Rough figures, taken from calculations and perturbed at random

We ran approximate DFT-r2SCAN on interstitial vanadium diffusion in bulk 2H-WSe2 (doubly positive, unpaired electrons: 3) (remark: r2SCAN's barrier changed by -0.15 eV from the smaller supercell to the larger, so it may not be converged in the cell's size; In r2SCAN, at the lowest form or the saddle, the supercell's whole layers have slid past each other by 0.3 Å, which one atom in a real crystal can't cause, so the real barrier may differ) and found that its barrier to migration along the (0 0 1) plane is 1.02 eV.
When a H_i interstitial beside a vacant Ga site in zinc-blende GaP is calculated with approximate HSE06 (remark: v_Ga can rearrange into a lower defect), the binding energy of the complex formed via v_Ga(-1) + H_i(+1) → v_Ga–H_i(0) is 1.92 eV.
When a vacant O site paired with an interstitial H atom at nearest-neighbour distance in alpha-Al2O3 is calculated with approximate HSE06 (remark: the atom fills the vacancy), the transition level for +3/+1 relative to the VBM is 2.14 eV.
When the nearest-neighbour configuration of the Mg-on-Zr substitution and one Mg atom in place of a host Zr atom in monoclinic ZrO2 (P21/c) is calculated with approximate HSE06, the transition level above valence band (-2/-4) is 1.83 eV.
We ran approximate HSE06 on an extra H atom between lattice sites and P on the Si sublattice side by side in orthorhombic Si2N2O (remark: P_Si–H_i(+2) is lower with its parts further apart) and found that its binding energy (positive if they attract) (P_Si(+1) + H_i(+1) → P_Si–H_i(+2)) is -1.54 eV.
When the 1NN complex of one N atom in place of a host C atom with a vacancy on the Si sublattice in 4H-SiC (P63mc) is calculated with approximate HSE06 (remark: N_C–v_Si can rearrange into a lower defect; v_Si can rearrange into a lower defect), the binding energy (positive if they attract) (Fermi level at mid-gap) is 1.71 eV.
We ran approximate HSE06 on silicon substituting for aluminum beside beryllium at an aluminum site in zinc-blende AlAs (F-43m) and found that its binding energy (positive if they attract) (Fermi level at the valence band's top) is 0.9 eV.
We ran approximate HSE06 on an empty Mg lattice site adjacent to a single B atom replacing Mg in MgO (Fm-3m) and found that its transition level above valence band (0/-1) is 0.51 eV.
When Fe(Sc) diffusing via V(Sc) in the -3 charge state in Sc2O3 (Ia-3) (bixbyite, unpaired electrons: 5) is calculated with approximate r2SCAN, the diffusion barrier (in all three dimensions) is 2.16 eV.
When an In vacancy beside Mg substituting for In in zinc-blende InP (F-43m) is calculated with approximate HSE06 (remark: Mg_In–v_In(0) can rearrange into a lower defect; the host may rearrange around Mg_In–v_In(0); Mg_In–v_In can rearrange into a lower defect), the transition level for 0/-3 relative to the VBM is 1.3 eV.
We ran approximate r2SCAN on the Fe_Ga-V_Ga pair in charge state -3 in GaSb (zinc-blende, unpaired electrons: 5) and found that its migration barrier (in all three dimensions) is 0.96 eV.
We ran approximate HSE06 on one S atom in place of a host O atom immediately neighbouring interstitial N in monoclinic HfO2 (remark: S_O–N_i(-3) may not be converged; S_O–N_i can rearrange into a lower defect; N_i(-3) can rearrange into a lower defect; the host may rearrange around N_i(-3); N_i can rearrange into a lower defect; a level of S_O–N_i may be missing) and found that its energy released by the reaction S_O(0) + N_i(-3) → S_O–N_i(-3) is 0.03 eV.
When Be on the B site beside Be in place of one B atom in zinc-blende BAs is calculated with approximate HSE06, the E_B (neutral) is -0.09 eV.
We ran approximate HSE06 on an extra H atom between lattice sites adjacent to a single Si vacancy in zinc-blende SiGe (F-43m) (an ordered alloy) and found that its 0/-1 thermodynamic level below the CBM is 0.61 eV.
When the Hf_In-V_In complex in InGaZnO4 (P2/m) (an ordered alloy) is calculated with approximate HSE06 (remark: the host may rearrange around Hf_In–v_In(+1); Hf_In–v_In can rearrange into a lower defect), the depth of the +1/-1 level below the CBM is 1.99 eV.
We ran approximate HSE06 on a single Ca atom replacing Y paired with F at a site normally held by O at nearest-neighbour distance in cubic Y2O3 (Ia-3) (remark: the host may rearrange around Ca_Y(+1)) and found that its binding energy evaluated at the host's own trapped hole's level is 0.18 eV.
We ran approximate HSE06 on P migration by the interstitial mechanism in Ga2O3 (C2/m) (β-phase, charge +5) (remark: In r2SCAN a form with the displaced host atom further from the guest, or the host further rearranged, lies up to 0.2 eV below the lowest compact form) and found that its energy barrier for diffusion (excluding formation) (along [0 1 0]) is 2.69 eV.
We ran approximate HSE06 on the first-neighbour pair formed by one Mg atom in place of a host Ga atom and a vacant Ga site in zinc-blende GaAs (F-43m) (remark: Mg_Ga–v_Ga can rearrange into a lower defect; v_Ga can rearrange into a lower defect) and found that its pair binding energy at total charge -4 is -1.02 eV.
When a nearest-neighbor pair of substitutional N on the O sublattice and La substituting for Zr in ZrSiO4 (I41/amd) is calculated with approximate HSE06 (remark: La_Zr–N_O(+3) may not be converged; the host may rearrange around La_Zr–N_O(+3); the host may rearrange around N_O(+4)), the energy released by the reaction La_Zr(-1) + N_O(+4) → La_Zr–N_O(+3) is 1.38 eV.
When Ta on Hf's site next to a vacancy of Zr in HfZrO4 (Pc) (an ordered alloy) is calculated with approximate HSE06 (remark: Ta_Hf–v_Zr(+1) can rearrange into a lower defect; the host may rearrange around Ta_Hf–v_Zr(+1); the host may rearrange around Ta_Hf–v_Zr(0); Ta_Hf–v_Zr can rearrange into a lower defect), the position of the +1/0 level above the VBM is 1.49 eV.
When the V_Ge-F_i pair in Ge-I is calculated with approximate HSE06, the +1/0 transition level relative to the CBM (downward) is 1.23 eV.
When the nearest-neighbour pair of Ge at a site normally held by Ga and C substituting for N in wurtzite GaN is calculated with approximate HSE06, the binding energy for all-neutral constituents is 3.51 eV.
We ran approximate HSE06 on the first-neighbour pair formed by the Na_Cu substitutional defect and the H interstitial in cuprite Cu2O and found that its energy lowering upon pairing, Na_Cu(0) + H_i(+1) → Na_Cu–H_i(+1) is 0.44 eV.
We ran approximate HSE06 on a nearest-neighbor pair of tin on the indium site and germanium substituting for indium in bixbyite In2O3 (Ia-3) and found that its binding energy at E_F = mid-gap is -0.53 eV.